# Estimates from a network trained on simulations for real and hypothetical materials (not simulated directly)

When Zr10In3Sn3Te9Mo12 in No. 189 is calculated with ML-r2SCAN, the bulk modulus is 92 GPa.

We ran ML-r2SCAN on V2TaWC4 (vanadium tantalum tungsten carbide) in No. 119 and found that its bulk modulus is 332 GPa.

When intermetallic VZn2 in No. 63 is calculated with ML-PBEsol, the bulk modulus is 140 GPa.

When Na2HPO3 in No. 14 is calculated with ML-r2SCAN, the bulk modulus is 39 GPa.

We ran ML-r2SCAN on Cs2RbK3F6 in C2/m and found that its bulk modulus is 29 GPa.

We ran ML-r2SCAN on HgZrV2O8 (mercury zirconium vanadium oxide) in No. 82 and found that its bulk modulus is 161 GPa.

We ran ML-r2SCAN on Y6Mg6Ge7PbO31 in No. 42 and found that its bulk modulus is 142 GPa.

When ZrAg2WO6 in P-1 is calculated with ML-r2SCAN, the bulk modulus is 124 GPa.